Estimates, from a fitted model

ML-estimated thermal conductivity [W m⁻¹ K⁻¹]:
SbTe4I4O [No. 2]: 0.52
Al3Sc5O12: 10.3
Mg0.95Zn0.05GeN2Yb0.02S0.03: 17.2
cubic perovskite potassium calcium fluoride: 4.36
BaGa2GeO6: 2.66
CaP2 [No. 58]: 2.89
Mg3In2Mn3O12: 3.94
Bi2SeS2: 1.02
Ga0.99Al0.01PO4: 3.78
Ge2S3: 3.04
NbRhSb: 5.9
TiS1.9O0.1: 4.04
MnSnTe3: 1.00
YbFe2Bi2: 5.5
Ti0.95Ge0.05O2 [I41/amd]: 7.6
Tl9BiSe6: 0.368
Cs2Se3Si: 0.64
Ba0.61Sr0.39SnO3: 3.70
LaSbTe2O: 1.19
Zn2SnSe4: 2.41
BeAl1.99Cr0.01O4: 31.2
molybdenum tetraiodide: 1.25
ScGeN: 27.3
K3Yb6BrF26: 1.53